According to ML-r2SCAN+rVV10, Y₈InS₄ (No. 87) has a stiffness coefficient c12 of 45 GPa.
According to ML-r²SCAN, Ca₂Cu₄HfSi (No. 164) has a stiffness coefficient c12 of 58 GPa.